Surrogate-model predictions

Be(0001) deposited on LiGaO2(100) by ML-estimated r²SCAN+rVV10 (remark: this method failed a lab check: a work of adhesion's change between two substrates) -> reversible work per unit area to separate the interface into two free surfaces 1.8 J m-2
P-3m1 NiTe2(0001)/Ibam Ba2ZnAs2(110) stack by ML-estimated r²SCAN+rVV10 (remark: this method failed a lab check: work of separation) -> work per unit area to separate the interface into two free surfaces 0.58 J m-2
I4/mcm Ta5Si3(110) on R-3c Al2O3(01-12) by ML-estimated r²SCAN+rVV10 (remark: this method failed a lab check: work of separation) -> work per unit area to separate the interface into two free surfaces 2.39 J m-2
Fddd TiGe2(111) on P42/mnm TaO2(100) by ML-estimated r²SCAN+rVV10 -> work per unit area to separate the interface into two free surfaces 1.26 J m-2
Immm Rb2PtS2(001)/Fm-3m RbCl(100) stack by ML-estimated r²SCAN+rVV10 -> work per unit area to separate the interface into two free surfaces 0.31 J m-2
AgMg(110) deposited on LaGaO3(100) by ML-estimated r²SCAN+rVV10 (remark: this method failed a lab check: a work of adhesion's change between two substrates) -> reversible work per unit area to separate the interface into two free surfaces 1.36 J m-2
Fm-3m La(110)/P4/nmm TaMoN(001) stack by ML-estimated r²SCAN+rVV10 -> work per unit area to separate the interface into two free surfaces 2.02 J m-2
Pm-3m SrMg(100) on C2/m CuAl(001) by ML-estimated r²SCAN+rVV10 -> work per unit area to separate the interface into two free surfaces 2.31 J m-2
P63/mmc AgCoO2(10-10) on I-42d AgAlSe2(101) by ML-estimated r²SCAN+rVV10 -> work per unit area to separate the interface into two free surfaces 1.22 J m-2
P-1 Ca2V2O7(001)/Fm-3m K2S(111) stack by ML-estimated r²SCAN+rVV10 -> work per unit area to separate the interface into two free surfaces 0.47 J m-2
F-43m BeTe(110)/P21/m In6S7(100) stack by ML-estimated r²SCAN+rVV10 -> work per unit area to separate the interface into two free surfaces 0.73 J m-2
Fm-3m Ir(110) on Cc Cu2SiSe3(010) by ML-estimated r²SCAN+rVV10 (remark: this method failed a lab check: work of separation) -> work per unit area to separate the interface into two free surfaces 3.11 J m-2
P63/mmc Ti2AlN(0001)/P42/nmc HfO2(001) stack by ML-estimated r²SCAN+rVV10 (remark: this method failed a lab check: work of separation) -> work per unit area to separate the interface into two free surfaces 2.91 J m-2
Fddd TiSi2(001) on P4mm PbTiO3(100) by ML-estimated r²SCAN+rVV10 (remark: this method failed a lab check: work of separation) -> work per unit area to separate the interface into two free surfaces 1.7 J m-2
Fm-3m TbAs(100)/R32 Ni3Se2(01-12) stack by ML-estimated r²SCAN+rVV10 -> work per unit area to separate the interface into two free surfaces 0.77 J m-2
R-3m Ba3Nb2O8(01-12)/Fd-3m Mg2GeO4(110) stack by ML-estimated r²SCAN+rVV10 -> work per unit area to separate the interface into two free surfaces 2 J m-2
P63/mmc Hf(0001)/Fd-3m HfW2(111) stack by ML-estimated r²SCAN+rVV10 -> work per unit area to separate the interface into two free surfaces 6.35 J m-2
P4/mmm TaRu(101)/P-3m1 Pr2O2S(01-11) stack by ML-estimated r²SCAN+rVV10 (remark: this method failed a lab check: work of separation) -> work per unit area to separate the interface into two free surfaces 1.69 J m-2
Pm-3m ZrRu(100)/F-43m AgI(100) stack by ML-estimated r²SCAN+rVV10 (remark: this method failed a lab check: work of separation) -> work per unit area to separate the interface into two free surfaces 1.95 J m-2
Fm-3m PaN(100)/I41/amd MoB(001) stack by ML-estimated r²SCAN+rVV10 -> work per unit area to separate the interface into two free surfaces 3 J m-2
I41/amd Sn(100)/Pmmn Ag3Sn(021) stack by ML-estimated r²SCAN+rVV10 -> work per unit area to separate the interface into two free surfaces 1.21 J m-2
Fm-3m TaC(100)/P-62m NaO(10-10) stack by ML-estimated r²SCAN+rVV10 (remark: this method failed a lab check: work of separation) -> work per unit area to separate the interface into two free surfaces 1.17 J m-2
Fm-3m NdSe(100)/P63/mmc Tm(0001) stack by ML-estimated r²SCAN+rVV10 -> work per unit area to separate the interface into two free surfaces 1.68 J m-2
Co(0001) on Ni2Si(101) (Co2Si structure) by ML-estimated r²SCAN+rVV10 (remark: this method has passed no lab check, and failed one on pairs that react) -> reversible work per unit area to separate the interface into two free surfaces 4.16 J m-2
Cmcm YSi(111) on Pm-3m NiAl(110) by ML-estimated r²SCAN+rVV10 -> work per unit area to separate the interface into two free surfaces 2.3 J m-2
Pm-3m NbIr3(100)/Fd-3m LaNi2(100) stack by ML-estimated r²SCAN+rVV10 -> work per unit area to separate the interface into two free surfaces 4.13 J m-2
R-3c GaF3(01-12)/P63mc AlN(11-20) stack by ML-estimated r²SCAN+rVV10 -> work per unit area to separate the interface into two free surfaces 2.37 J m-2
Fm-3m Pd(111)/Fm-3m HoTe(100) stack by ML-estimated r²SCAN+rVV10 -> work per unit area to separate the interface into two free surfaces 2.83 J m-2
Cmcm Fe3Al2Si4(010)/P42/mnm MoO2(100) stack by ML-estimated r²SCAN+rVV10 -> work per unit area to separate the interface into two free surfaces 2.19 J m-2
Fm-3m InTe(111)/Cmcm NbB(001) stack by ML-estimated r²SCAN+rVV10 -> work per unit area to separate the interface into two free surfaces 1.72 J m-2
P63/mmc V2AlC(0001)/I41/amd Mg2NF(001) stack by ML-estimated r²SCAN+rVV10 (remark: this method failed a lab check: work of separation) -> work per unit area to separate the interface into two free surfaces 1.79 J m-2
Pnma PdSi(011)/P4/mbm Hf3Ge2(100) stack by ML-estimated r²SCAN+rVV10 -> work per unit area to separate the interface into two free surfaces 3.09 J m-2